Crystal & Space group & Case & Functional & Remark & Result \\
\hline
ThIr$_2$Sb$_2$ & P4/nmm & neutral V$_{Th}$, Th-rich & ML-r²SCAN & - & defect formation energy 3.87 eV \\
PaMnRu$_2$O$_8$ & Fddd & - & ML-r²SCAN & - & estimated energy band gap 0.00 eV \\
a-GeWPbO$_x$ (Ge:W:Pb = 76:14:10) & - & - & ML-r2SCAN with HSE06's shift & a learned potential made the glass; this method failed a lab check & estimated E$_{Tauc}$ 4.49 eV \\
Cs16Cd7NiF32 & Pmmm & (010) surface & ML-r²SCAN & - & γ$_{surf}$ 0.26 J/m² \\
Ni$_2$SnS$_3$ & P$\bar{3}$m1 & - & ML-r²SCAN & - & bulk modulus 65 GPa \\
LaTa$_3$O$_9$ & Pnma & W$_{Ta}$ & ML-r2SCAN with HSE06 band edges & further charges may be stable & (1+/0) CTL above the VBM 3.15 eV \\
SrZrN$_2$ & R$\bar{3}$m & - & ML-r²SCAN & - & bulk modulus 162 GPa \\
amorphous Ge22Al17Se61 & - & - & ML-r2SCAN+D3 & a learned potential made the glass & energy of formation -0.47 eV atom⁻¹ \\
SmW6S8 & R-3 & (01-12) surface & ML-RPBE & - & adsorption energy of atomic carbon at the GGA-RPBE level 3.15 eV \\
ZnCu3NiSn & P3m1 & - & ML-r²SCAN & - & Drude plasma frequency 6.52 eV \\
tetraarsenic tetraselenide (As$_4$Se$_4$) & P2$_1$/c & (001) face & ML-r2SCAN+rVV10 & - & γ$_{surf}$ 0.16 J/m² \\
CaTi$_3$N & Pm$\bar{3}$m & - & ML-r²SCAN & - & resistivity ρ at 300 K 47 uOhm cm \\
a-Sn$_{0.58}$Ti$_{0.18}$Bi$_{0.12}$Al$_{0.12}$O$_x$ & - & - & ML-r2SCAN+rVV10 & a learned potential made the glass & formation energy E$_f$ -2.19 eV atom⁻¹ \\
KCuWS4 & I-4 & B on Cu's site & ML-r2SCAN+rVV10 with HSE06 band edges & further charges may be stable & acceptor ionization energy (0/1−) 2.32 eV \\
LaCu3Dy4O12 & P-1 & - & ML-r²SCAN & - & ΔH$_f$ -2.69 eV atom⁻¹ \\
a-Ge–Te–S (47 at.% Ge, 8 at.% Te and 45 at.% S) & - & - & an ML model of a learned potential & - & mass density (ρ) 3.79 g cm⁻³ \\